Task: estimate the ML-r2SCAN+rVV10 with HSE06 band edges result for C on As's site in In3GaAs4 (P-43m) (remark: further charges may be stable).
Answer: charge-state transition level (0/−) referenced to the VBM 0.0 eV

Q: What does ML-r2SCAN+rVV10 with HSE06 band edges give for the point defect Li_Cd in tetragonal ZnCdTe2 (No. 115) (remark: further charges may be stable)?
A: The charge-state transition level (0/−) referenced to the VBM is 0.0 eV.

Q: What does ML-hybrid DFT (HSE06) give for interstitial N in Be12In3GaN4 (Pm-3m) (remark: further charges may be stable)?
A: The charge-state transition level (0/−) referenced to the VBM is 0.3 eV.

Q: What does ML-hybrid DFT (HSE06) give for C on O's site in Sn3O4 (P42/mbc) (remark: further charges may be stable)?
A: The charge-state transition level (0/−) referenced to the VBM is 0.9 eV.